Rough figures, taken from calculations and perturbed at random

We ran approximate HSE06 on the Al–O complex (Al_Si–O_N) in β-N4Si3 and found that its Eb (p-type limit, EF = Ev, positive if bound) is 1.02 eV.